| compound | symmetry | case | method | remark | transition level above valence band (+1/0) [eV] |
|---|---|---|---|---|---|
| CuZnAlSe3 | C2221 | interstitial Zn | ML-r²SCAN+rVV10 with HSE06 band edges | further charges may be stable | 1.4 |
| Hf₃O₈Si | I4̄2m | bromine incorporated on the oxygen sublattice (Br_O) | ML-HSE06 | further charges may be stable | 5.6 |
| O₈P₂W | C2/m | hydrogen in an interstitial position (Hᵢ) | ML-r²SCAN+rVV10 with HSE06 band edges | further charges may be stable | 2.6 |
| C₄CdHgN₄Se₄ | I4̄ | missing nitrogen atom (V_N) | ML-HSE06 | further charges may be stable | 1.5 |
| double perovskite La₂O₆PtZn | - | aluminum incorporated on the zinc sublattice (Al_Zn) | ML-DD-RSH-CAM | further charges may be stable | 3.0 |
| hafnium(IV) sulfide | P2₁/c | aluminum incorporated on the hafnium sublattice (Al_Hf) | ML-DD-RSH-CAM | further charges may be stable | 0.3 |
| BeP₄Si₂Zn | I4̄ | titanium incorporated on the zinc sublattice (Ti_Zn) | ML-r²SCAN with HSE06 band edges | further charges may be stable | 1.0 |
| OP₂Sr₄ | I4/mmm | missing oxygen atom (V_O) | ML-HSE06 | further charges may be stable | 1.6 |
| calcium dioxide | C2/c | sulfur incorporated on the oxygen sublattice (S_O) | ML-r²SCAN with HSE06 band edges | further charges may be stable | 1.2 |
| Ca4SiN4 | P21/c | Ta on Ca's site | ML-HSE06 | further charges may be stable | 2.5 |
| Be2GeTe4 | I-42m | Ge on Be's site | ML-r²SCAN+rVV10 with HSE06 band edges | further charges may be stable | 0.5 |
| hafnium molybdate | C2/c | niobium incorporated on the hafnium sublattice (Nb_Hf) | ML-r²SCAN with HSE06 band edges | further charges may be stable | 3.4 |
| CuP₃Si₂ | Cc | boron incorporated on the silicon sublattice (B_Si) | ML-r²SCAN with HSE06 band edges | further charges may be stable | 0.0 |
| AlAs₂B | I4̄2d | aluminum self-interstitial (Alᵢ) | ML-HSE06 | further charges may be stable | 1.6 |
| AsMgPSi | Cc | boron incorporated on the silicon sublattice (B_Si) | ML-DD-RSH-CAM | further charges may be stable | 0.2 |
| B₆Ba₇O₁₈Zr | R3̄ | missing oxygen atom (V_O) | ML-r²SCAN with HSE06 band edges | further charges may be stable | 3.4 |
| MnOSe₆Y₄ | P6₃mc | fluorine incorporated on the oxygen sublattice (F_O) | ML-HSE06 | further charges may be stable | 2.5 |
| InMoO₆ | P1̄ | oxygen self-interstitial (Oᵢ) | ML-r²SCAN with HSE06 band edges | further charges may be stable | 1.4 |
| MoO₄Te | Cc | missing oxygen atom (V_O) | ML-DD-RSH-CAM | further charges may be stable | 1.7 |
| CdCu₂S₂Se₂Sn | C2 | indium incorporated on the cadmium sublattice (In_Cd) | ML-r²SCAN with HSE06 band edges | further charges may be stable | 0.8 |
| KVO2(OH)2 | Fdd2 | O vacancy | ML-HSE06 | further charges may be stable | 3.7 |
| Be₃S₄Sn | R3m | tin antisite on the sulfur site (Sn_S) | ML-r²SCAN with HSE06 band edges | further charges may be stable | 0.6 |
| As₄Rb₅TaTl₂ | Pnma | missing rubidium atom (V_Rb) | ML-HSE06 | further charges may be stable | 0.1 |
| In₃Na₄S₈Sc | R3̄m | antimony incorporated on the sodium sublattice (Sb_Na) | ML-r²SCAN with HSE06 band edges | further charges may be stable | 2.1 |